These calculated values have been blurred a little, so none is exact

Crystal  Case  Theory  Remark  Result
m-ZrO2  C_O-N_O complex  approximate HSE06  a level of C_O–N_O may be missing  association energy for C_O(+2) + N_O(-1) → C_O–N_O(+1) 2.36 eV
Si-I  Au_Si-H_i complex  approximate HSE06  -  transition level for 0/-1 relative to the VBM 0.92 eV
wurtzite GaN  complex of a Li_Ga substitution and a vacancy on the N site  approximate HSE06  -  binding energy (positive if they attract) (Li_Ga(-2) + v_N(+1) → Li_Ga–v_N(-1)) 2.23 eV
4H-SiC  N_C-Ti_Si pair  approximate HSE06  -  transition level above valence band (+1/0) 1.9 eV